Estimates from a network trained on simulations (not calculations)

Cu2NiF8 in P2_1/c by ML-r2SCAN+U -> mean sound speed 2.66 km/s
CH4N3Cs in Pnma by ML-r2SCAN+rVV10 -> vibrational Helmholtz free energy at 298 K 172 meV/atom
DyNiAl2 in Cmcm by ML-r2SCAN -> imaginary part of the dielectric constant due to interband transitions at 0.75 eV 25.9
GeLaTlO4 in I4mm, at 300 K by ML-r2SCAN+U -> coherence contribution to lattice thermal conductivity in percent 14.2